ML estimates (not simulated directly):

crystal; functional; remark; electron barrier [eV]
I41/amd Sn(100)/P42/mnm MnF2(101) interface; ML-r²SCAN+rVV10 with HSE06 band edges; this method failed a lab check; 2.23
Fm-3m CoSi2(111)/P42/mnm ZnF2(100) interface; ML-r²SCAN+rVV10 with HSE06 band edges; this method failed a lab check; 1.29
Fm-3m ErSb(100)/Fddd InOF(100) interface; ML-r²SCAN+rVV10 with HSE06 band edges; "this method failed a lab check; 4f levels left out"; -0.36
Pm-3n Nb3Te(100)/Pnma SrCO3(100) interface; ML-r²SCAN+rVV10 with HSE06 band edges; this method failed a lab check; 1.92
P63/mmc Mg(10-10)/F-43m GaN(100) interface; ML-r²SCAN+rVV10 with HSE06 band edges; this method failed a lab check; 0.84
P63/mmc PtSn(10-10)/F-43m ZnS(110) interface; ML-r²SCAN+rVV10 with HSE06 band edges; this method failed a lab check; 1.67
P63/mmc V2AlC(0001)/F-43m BeTe(110) interface; ML-r²SCAN+rVV10 with HSE06 band edges; this method failed a lab check; 0.97
Pbcn Mo2C(010) on P4/nmm WO3(001); ML-r²SCAN+rVV10 with HSE06 band edges; this method failed a lab check; -0.83